Estimates, from a fitted model

# ML-estimated high-frequency permittivity; ML-estimated Debye temperature [K]; ML-estimated enthalpy of formation ΔH_f [eV/at.]; ML-estimated thermal conductivity [W/(m K)]
GdTaS4 = 8.7 260 -1.6 1.66
Na0.95VAg0.05O2 = 4.56 560 -2.4 6.8
ZnAg2As2O7 = 3.41 280 -1.2 1.46
TaI5 (tantalum pentaiodide) = 6.6 99 -0.47 0.69
Bi0.63Y0.37VO4 = 5.1 350 -2.4 1.93
KGaS2 (potassium thiogallate) = 4.07 250 -1.3 2.77
Mg3CaSi2 = 14.3 530 -0.37 4.43
Dy2CuB8S16 = 5.3 310 -0.8 2.06
In0.98Yb0.02Te0.99 = 14.6 160 -0.40 0.84
Al0.64In0.13Ga0.2116Fe0.0184N = 4.60 710 -1.2 12.4
ZrClSe0.043O0.387 = 8.7 290 -2.2 2.05
Si0.37Ge0.37P0.21O2 = 2.52 490 -2.5 3.95
PRhF8 = 2.23 260 -2.3 2.16
CsYbO2 = 3.66 270 -2.9 2.46
Pb1.83Mg0.05Nb1.95O6.39 = 5.8 310 -2.3 1.27
CeZr2F11 = 2.13 340 -4.1 1.99